Estimated by a model fitted to DFT

formula	space group	case	functional	result
monoclinic HfO2	-	single In atom replacing Hf and an extra Na atom between lattice sites side by side	estimated HSE06	binding energy of the 0 complex 0.51 eV
zinc-blende GaAs	F-43m	substitutional K on the Ga site and Be substituting for Ga on neighbouring sites	estimated HSE06	binding energy when E_F lies at the valence band's top 0.66 eV
silicon	-	Pd_Si-Sc_Si pair	surrogate HSE06	pair binding energy at total charge +1 1.48 eV
wurtzite AlN	-	Ta on the Al site beside a Ge atom occupying an Al site	estimated HSE06	fixed-charge binding energy for Ge_Al(+1) + Ta_Al(+1) → Ge_Al–Ta_Al(+2) -0.44 eV